# Approximate values from a learned model for known or invented materials (not simulated directly)

1. ScZr3C3Cl2 [P3m1], (10-11) surface: ML-r²SCAN+rVV10 work function 3.86 eV